crystal; theory; remark; static relative permittivity εr
amorphous silver-antimony-sulfur (42 at.% Ag, 25 at.% Sb and 33 at.% S); ML-r2SCAN; a learned potential made the glass; 24
a-Ta₁₃.₆In₁₁.₉Si₇.₆O₆₆.₉; ML-r2SCAN; a learned potential made the glass; 13
a-Zr₁₈.₁Si₁₈.₁B₃.₂O₂₇.₃N₃₃.₃; ML-r2SCAN; a learned potential made the glass; 16
a-Nb₂₀.₉La₅.₃Bi₂.₈Si₂.₂O₆₈.₈; ML-r2SCAN; a learned potential made the glass; 22
amorphous bismuth-indium-aluminum-selenium (16 at.% Bi, 15 at.% In, 14 at.% Al and 55 at.% Se); ML-r2SCAN; a learned potential made the glass; 20
a-Ti₂₈.₈Al₅.₅O₆₅.₈; ML-r2SCAN; a learned potential made the glass; 27
amorphous La73Ta27 oxide; ML-r2SCAN; a learned potential made the glass; 24
amorphous Zr51Y49 oxide; ML-r2SCAN; a learned potential made the glass; 21
a-Hf₂₈Sc₇.₄O₅₉.₄N₅.₂; ML-r2SCAN; a learned potential made the glass; 20
a-B₁₃.₁Ti₉.₂Si₇.₁Zr₆O₆₄.₅; ML-r2SCAN; a learned potential made the glass; 10
a-SiC₁.₃₈₁ (mass density 2.670 g cm⁻³); ML-r2SCAN; a learned potential made the glass; 13
a-B₄₅.₅O₂₇.₃N₂₇.₃; ML-r2SCAN; a learned potential made the glass; 4.7
amorphous Si63Fe27O10 at 1.941 g/cm³; ML-r2SCAN; a learned potential made the glass; 16
amorphous indium-germanium-tellurium (18 at.% In, 18 at.% Ge and 64 at.% Te); ML-r2SCAN; a learned potential made the glass; 26
amorphous Ga61Te24Sr15 oxide; ML-r2SCAN; a learned potential made the glass; 12
amorphous Ta26V22Ga20Te32; ML-r2SCAN; a learned potential made the glass; 20
a-Ga₂₄.₅Hf₅.₂In₄.₅W₃O₆₂.₈; ML-r2SCAN; a learned potential made the glass; 13
a-Ti₁₄.₂Zr₁₃.₁La₇.₃O₆₅.₅; ML-r2SCAN; a learned potential made the glass; 26
a-Zr₂₆.₃Si₅.₁La₂.₄O₆₆.₃; ML-r2SCAN; a learned potential made the glass; 20
a-Zn₂₃.₂Si₁₁W₅.₁O₆₀.₆; ML-r2SCAN; a learned potential made the glass; 10
a-(Y₀.₇₇In₀.₂₃)₂O₃; ML-r2SCAN; a learned potential made the glass; 18
amorphous Si72Al28 oxide; ML-r2SCAN; a learned potential made the glass; 4.5
a-Si₂₄Al₈B₈O₃₆N₂₄; ML-r2SCAN; a learned potential made the glass; 6.1
a-La₃₁.₇Y₆.₃Hf₁.₆O₆₀.₃; ML-r2SCAN; a learned potential made the glass; 25